TlLiSe [No. 62] / ML-r²SCAN / ε∞ (r2SCAN): 8.0
(210) RbAg₃ZrSe₄ surface [No. 215], from the bulk band edges / ML-r2SCAN+rVV10 / ionization energy: 4.7 eV
Be(0001) in contact with V₂C(111) / ML-r2SCAN+rVV10 (remark: this method failed a lab check) / work of interfacial separation per unit area: 3.3 J/m²
RhTeCl (2L) / ML-r2SCAN+rVV10 (remark: this method failed a lab check) / separation work: 0.29 J/m²